Output of a DFT surrogate for known or invented materials:

| formula | symmetry | functional | vibrational free energy at 50 K [meV/atom] |
|---|---|---|---|
| rubidium praseodymium mercury selenide (RbPrHgSe3) | #63 | ML-r²SCAN+rVV10 | 17.1 |